Output of a DFT surrogate for known or invented materials (not first-principles results).

With ML-r²SCAN+U, we obtain for Ba2 Cr2 F11 K1 in P2 a zero point energy of 48.0 meV/atom.

Calculations on Ge2 K1 O6 Y1 in C2/c with ML-r²SCAN yield a zero point energy of 68.0 meV/atom.